Surrogate-model predictions

Within surrogate HSE06, the C_Si–Be_i complex in diamond cubic silicon is found to have a pair binding energy (energy cost of separating the pair) for (C_Si-Be_i) (q = +2) from C_Si (q = 0) + Be_i (q = +2) of -0.11 eV.